Estimated by a model fitted to DFT

compound  space group  system  functional  remark  result
monoclinic HfO2  P21/c  K interstitial immediately neighbouring Ti substituting for Hf  estimated HSE06  shallow levels aren't counted  transition level below conduction band (+1/0) 2.31 eV
β-Ga2O3  -  Ga interstitial beside C substituting for Ga  ML-predicted HSE06  shallow levels aren't counted  charge transition level (+2/+1) below the conduction band minimum 0.36 eV
HfZrO4  Pc  F_O-Si_Zr complex, an ordered alloy  surrogate HSE06  shallow levels aren't counted  depth of the +1/-1 level below the CBM 0.64 eV
bulk hexagonal BN  -  nearest-neighbor pair of Ti in place of one B atom and Hf substituting for B  ML-estimated HSE06  shallow levels aren't counted  E_C − ε(+1/0) 2.25 eV